crystal	symmetry	theory	result
Cs3FeI4F	Cm	ML-r2SCAN+U	m_h* 10.4 m_0
AlLi5O4	Pbca	ML-r2SCAN meta-GGA	m_h* 8.3 m_0
Li2B5C2N3	C2221	ML-r2SCAN meta-GGA	m_h* 0.77 m_0
Si2C2H3Cl5	P-1	ML-r2SCAN+rVV10	m_h* 5.3 m_0
TiW7Ca4Pb4O24	Cm	ML-r2SCAN+U	m_h* 2.35 m_0
MgBi4Se7	P-3m1	ML-r2SCAN+rVV10	m_h* 0.56 m_0
MnFr2CBr6	P-1	ML-r2SCAN+U+rVV10	m_h* 3.16 m_0
SnMnO3	R-3	ML-r2SCAN+U	m_h* 4.7 m_0
Ta2CuSr3O9	P-3m1	ML-r2SCAN+U	m_h* 1.69 m_0
BaLi2GeSe4	I-42m	ML-r2SCAN+rVV10, averaged at 300 K	mean hole effective mass m_h* 0.83 m_0
CuTeSe3Br3	P21/c	ML-r2SCAN+rVV10	m_h* 2.95 m_0
GaCd2NaS4	I-42m	ML-r2SCAN meta-GGA	m_h* 1.06 m_0